Estimates, from a fitted model

Columns: ML-estimated indentation hardness [HV]; ML-estimated bulk modulus B [GPa]; ML-estimated heat of formation [eV per atom]; ML-estimated T_m [K]
FeHfB | 1771, 202, -0.64, 2153
Cu0.03As1.94S0.882Te2.058 | 119, 32.4, -0.09, 649
BeBi | 265, 53, 0.14, 889
tetragonal Mn$_{0.6}$Pd$_{0.4}$ [P4/mmm] | 378, 112, -0.31, 1538
Sm$_{3}$AlC | 474, 72, -0.43, 1572
InEuCuSe$_{3}$ | 194, 41.8, -1.13, 1198
LaHo$_{2}$TaS$_{7}$ | 335, 75, -1.99, 1775
Nd$_{0.89}$Y$_{0.11}$ | 50, 33.4, -0.06, 1240